Estimated by a model fitted to DFT

crystal  space group  system  theory  remark  result
ZrO2  P42/nmc  -5 state of Fe(Zr) diffusing via V(Zr), tetragonal  estimated HSE06  -  migration enthalpy 2.71 eV
orthorhombic Si2N2O  -  Nb_Si-V_N pair  ML-estimated HSE06  -  energy gain upon Nb_Si(+1) + v_N(0) → Nb_Si–v_N(+1) 1.64 eV
3C-SiC  -  complex of a C_Si substitution and a lithium atom at an interstitial site  surrogate HSE06  -  binding energy (positive if they attract) (Fermi level at mid-gap) 0.37 eV
m-HfO2  -  complex of substitutional C on the O sublattice and Mo on the Hf site  estimated HSE06  shallow levels aren't counted  +8/+6 level below the conduction band minimum 4.38 eV
α-quartz SiO2  -  Ga_Si-Zn_Si complex  ML-HSE06  -  binding energy, neutral complex from neutral partners 1.29 eV
wurtzite GaN  -  K_i-Mn_i pair  estimated HSE06  -  binding energy (positive if they attract) (K_i(+1) + Mn_i(0) + e⁻ → K_i–Mn_i(0)) 0.26 eV
cubic In2O3  -  Be_In-V_O pair  estimated HSE06  -  binding energy of the pair in charge state +2 1.12 eV
diamond  -  complex of one Cr atom in an interstitial position and Sb on the C sublattice at nearest-neighbour separation  ML-estimated HSE06  -  binding energy (Fermi level at mid-gap) -0.27 eV
bulk hexagonal BN  -  interstitial Cu atom paired with the Cu_i defect at nearest-neighbour distance  ML-HSE06  shallow levels aren't counted  E(0/-1) − E_VBM 5.32 eV
InGaZnO4  P2/m  one Nb atom in place of a host Ga atom next to substitutional Hf on the In site, an ordered alloy  surrogate HSE06  -  neutral binding energy -0.32 eV
Hf0.5Zr0.5O2 in hafnia's polar orthorhombic form, with Hf and Zr in alternate (001) planes  -  Fe on Hf's site next to Y on Zr's site  ML-predicted HSE06  -  binding energy with pair and constituents neutral 0.57 eV
α-quartz GeO2  -  nearest-neighbour configuration of a single N interstitial and an interstitial Cr atom  ML-HSE06  -  neutral binding energy 3.52 eV